Rough figures, taken from calculations and perturbed at random

With approximate HSE06 hybrid DFT, we obtain for a zinc–gallium defect pair (Zn_Al–Ga_Al) in sapphire (alumina) a pair binding energy for Ga_Al (q = 0) + Zn_Al (q = 0) -> (Ga_Al-Zn_Al) (q = 0) (energy released on pairing) of -0.26 eV.

With approximate HSE06 hybrid DFT, we obtain for a zirconium–tin defect pair (Zr_Hf–Sn_Hf) in m-hafnium oxide a (0/-2) defect level below the bottom of the conduction band of 1.61 eV.

With approximate HSE06 hybrid DFT, we obtain for a phosphorus–fluorine defect pair (P_C–F_C) in 4H-silicon carbide (remark: F_C–P_C(+4) may not be converged) a (+4/+2) defect level above the top of the valence band of 0.45 eV.

Calculations on As on Si's site next to Sb on Si's site in diamond cubic Si (space group Fd-3m) with approximate HSE06 hybrid DFT yield a pair binding energy for As_Si (q = +1) + Sb_Si (q = +1) + e⁻ -> (As_Si-Sb_Si) (q = +1) (energy released on pairing) of -0.22 eV.

With approximate HSE06 hybrid DFT, we obtain for an indium-for-zirconium substitution in baddeleyite (zirconia) (remark: the host may rearrange around In_Zr(+1)) a (+1/0) defect level above the top of the valence band of 0.74 eV.

With approximate HSE06 hybrid DFT, we obtain for a vacancy–hafnium defect pair (Va_N–Hf_Si) in β-silicon nitride (space group P63/m, no. 176) a pair binding energy for neutral defects (energy released on pairing) of 1.73 eV.

Calculations on a fluorine–aluminum defect pair (F_O–Al_Sn) in rutile tin dioxide with approximate HSE06 hybrid DFT yield a pair binding energy for Al_Sn (q = 0) + F_O (q = +1) -> (Al_Sn-F_O) (q = +1) (energy released on pairing) of -0.02 eV.

Calculations on a vacancy–beryllium defect pair (Va_B–Be_B) in zinc-blende boron nitride with approximate HSE06 hybrid DFT (remark: Be_B–v_B can rearrange into a lower defect) yield a pair binding energy for Fermi level in the middle of the gap (energy released on pairing) of -1.09 eV.

Calculations on a vacancy–tungsten defect pair (Va_Ga–W_In) in InGaZnO4 (IGZO) (space group P2/m, no. 10) (long-range-ordered alloy) with approximate HSE06 hybrid DFT (remark: W_In–v_Ga(0) can rearrange into a lower defect; W_In–v_Ga can rearrange into a lower defect) yield a (+1/0) defect level above the top of the valence band of 0.97 eV.

With approximate HSE06 hybrid DFT, we obtain for a fluorine–carbon defect pair (F_O–C_O) in monoclinic gallium oxide a pair binding energy for Fermi level at the conduction band minimum (energy released on pairing) of 1.5 eV.

Calculations on a vacancy–silicon defect pair (Va_Hf–Si_Hf) in HfZrO4 (HZO) (space group Pc, no. 7) (long-range-ordered alloy) with approximate HSE06 hybrid DFT (remark: the host may rearrange around Si_Hf–v_Hf(0); v_Hf(0) can rearrange into a lower defect; the host may rearrange around v_Hf(0); v_Hf can rearrange into a lower defect) yield a pair binding energy for neutral defects (energy released on pairing) of 1.28 eV.

Calculations on a nitrogen–gallium defect pair (N_O–Ga_Si) in α-quartz silica with approximate HSE06 hybrid DFT yield a pair binding energy for Ga_Si (q = 0) + N_O (q = +1) -> (Ga_Si-N_O) (q = +1) (energy released on pairing) of 2.71 eV.

With approximate HSE06 hybrid DFT, we obtain for a hydrogen–vacancy defect pair (H_i–Va_Sb) in zinc-blende gallium antimonide (space group F-43m, no. 216) (remark: v_Sb–H_i can rearrange into a lower defect; v_Sb(-1) can rearrange into a lower defect; v_Sb can rearrange into a lower defect) a pair binding energy for Va_Sb (q = -1) + H_i (q = +1) -> (Va_Sb-H_i) (q = 0) (energy released on pairing) of 2.17 eV.

With approximate HSE06 hybrid DFT, we obtain for Li on Al's site next to S on N's site in wurtzite AlN (space group P63mc) a pair binding energy for Li_Al (q = -1) + S_N (q = +1) -> (Li_Al-S_N) (q = 0) (energy released on pairing) of 0.96 eV.

With approximate HSE06 hybrid DFT, we obtain for a beryllium-for-gallium substitution in hexagonal gallium nitride a (0/-1) defect level above the top of the valence band of 0.82 eV.

With approximate HSE06 hybrid DFT, we obtain for a vacancy–fluorine defect pair (Va_Hf–F_O) in hafnon (hafnium silicate) a (-1/-3) defect level below the bottom of the conduction band of 5.56 eV.

With approximate HSE06 hybrid DFT, we obtain for a hydrogen–aluminum defect pair (H_i–Al_Ti) in rutile titanium dioxide (remark: sensitive to the host's soft mode) a pair binding energy for Al_Ti (q = 0) + H_i (q = +1) -> (Al_Ti-H_i) (q = +1) (energy released on pairing) of -0.38 eV.

With approximate HSE06 hybrid DFT, we obtain for a vacancy–zinc defect pair (Va_O–Zn_In) in bixbyite indium oxide (remark: the host may rearrange around Zn_In(+1)) a pair binding energy for Fermi level at the host's own trapped hole's level (energy released on pairing) of 0.16 eV.

With approximate HSE06 hybrid DFT, we obtain for N on O's site next to Si on Sc's site in cubic Sc2O3 (space group Ia-3) a pair binding energy for N_O (q = -1) + Si_Sc (q = +1) -> (N_O-Si_Sc) (q = 0) (energy released on pairing) of 1.53 eV.

Calculations on a vacancy–aluminum defect pair (Va_Se–Al_Zn) in zinc-blende ZnSe (space group F-43m, no. 216) with approximate HSE06 hybrid DFT (remark: the host may rearrange around Al_Zn–v_Se(-1)) yield a (+1/-1) defect level above the top of the valence band of 1.7 eV.

Calculations on a nitrogen–fluorine defect pair (N_O–F_O) in bixbyite yttrium oxide with approximate HSE06 hybrid DFT yield a pair binding energy for F_O (q = -1) + N_O (q = -1) -> (F_O-N_O) (q = -2) (energy released on pairing) of 0.18 eV.

With approximate HSE06 hybrid DFT, we obtain for interstitial fluorine diffusion in rutile germanium dioxide (-1 charge state) a migration energy barrier along the [0 0 1] direction of 0.35 eV.